Machine-learning estimates

When CeCoInCl6 (space group Pnn2, orthorhombic) is calculated with ML-r²SCAN+U+rVV10, the hole mass is 5.6 m_e. We ran ML-r2SCAN on the (331) surface of Ce2GeN4 (space group Fd-3m) and found that its surface energy is 1.05 J/m². We ran ML-r²SCAN+rVV10 with HSE06 band edges on P4/mmm TiAl(101) on top of I41/a CaMoO4(001) (remark: this method failed a lab check) and found that its electron barrier is 0.46 eV. When the β-(AlxGa1−x)2O3 (x = 0.375)/β-AlxIn1−xGaO3 (x = 0.75) heterojunction, (010) orientation, at the in-plane lattice constant of β-Al0.5Ga1.5O3 is calculated with an ML model of a dielectric-dependent hybrid + spin-orbit coupling (remark: this method failed a lab check), the electron barrier from the first layer into the second is -0.30 eV.